Approximate values from a learned model

## LaRh6As4 (space group P-6m2), (11-26) surface
ML-DFT-r2SCAN results
E_vac − EF: 4.11 eV

## TiV2Cu7Sn7 (space group Pc)
ML-DFT-r2SCAN results
plasma frequency ωp: 2.57 eV